Neural-network predictions for known or invented materials (not simulated directly).

[ML-r2SCAN+rVV10] P2Se (Pm): lateral contraction ratio ν = 0.21
[ML-r²SCAN] monoclinic Ca2Pd2Au3 (C2/m): lateral contraction ratio ν = 0.35
[ML-r²SCAN] orthorhombic La2CoFeZn4 (Amm2): lateral contraction ratio ν = 0.32
[ML-r²SCAN] Sr4FeRh (C2/m): lateral contraction ratio ν = 0.28